Estimates for ideal, clean interfaces

When a CrB4 (001) [Pnnm]/SrMg2N2 (10-11) [P-3m1] junction is calculated with ML-estimated r2SCAN+rVV10 (remark: this method failed a lab check: work of separation), the work of separation W_sep is 1.53 J/m^2. When an In (001) [I4/mmm]/VN (100) [Fm-3m] junction is calculated with ML-estimated r2SCAN+rVV10, the work of separation W_sep is 0.81 J/m^2. We ran ML-estimated r2SCAN+rVV10 on AgMg (110) on a rutile-structured GeO2 (110) substrate (remark: this method failed a lab check: a work of adhesion's change between two substrates) and found that its work of separation W_sep is 1.57 J/m^2. We ran ML-estimated r2SCAN+rVV10 on a PtSi (100) [Pnma]/LaYO3 (110) [Pnma] junction (remark: this method failed a lab check: work of separation) and found that its work of separation W_sep is 2.17 J/m^2.